These calculated values have been blurred a little, so none is exact

{"formula": "beta-Ga2O3", "sg": "C2/m", "case": "Fe on Ga's site next to In on Ga's site", "xc": "approximate HSE06", "charge-state transition level (+/0) referenced to the VBM [eV]": 0.63}
{"formula": "alpha-Al2O3", "sg": "R-3c", "case": "interstitial O", "xc": "approximate HSE06", "remark": "the host may rearrange around O_i(+2)", "charge-state transition level (2+/+) referenced to the VBM [eV]": -0.06}
{"formula": "polar orthorhombic HfO2", "sg": "Pca2_1, no. 29", "case": "complex of a Sc substitutional on Hf and a Si substitutional on Hf (Sc_Hf–Si_Hf)", "xc": "approximate HSE06", "charge-state transition level (-/2-) referenced to the VBM [eV]": 4.78}
{"formula": "4H-SiC", "case": "complex of interstitial F and interstitial F (F_i–F_i)", "xc": "approximate HSE06", "charge-state transition level (0/2-) referenced to the VBM [eV]": 1.54}
{"formula": "diamond cubic Si", "sg": "Fd-3m", "case": "Zn on Si's site next to interstitial Cr", "xc": "approximate HSE06", "charge-state transition level (0/-) referenced to the VBM [eV]": 0.42}
{"formula": "monoclinic ZrO2", "sg": "P2_1/c, no. 14", "case": "complex of a C substitutional on O and a Si substitutional on Zr (C_O–Si_Zr)", "xc": "approximate HSE06", "charge-state transition level (4+/3+) referenced to the VBM [eV]": 2.69}